Machine-learning estimates, not calculations

When Lu occupying one Hf site directly beside a vacancy on the O sublattice in polar orthorhombic HfO2 is calculated with ML-predicted HSE06 (remark: shallow levels aren't counted), the -1/-3 charge-state transition energy above the VBM is 5.5 eV.